Approximate values from a learned model for real and hypothetical materials (not calculations).

Within ML-r2SCAN+rVV10 with HSE06 band edges, the cubic TiN(100)/orthorhombic ZrGeTe4(010) contact (remark: this method failed a lab check) is found to have an n-SBH of 0.3 eV.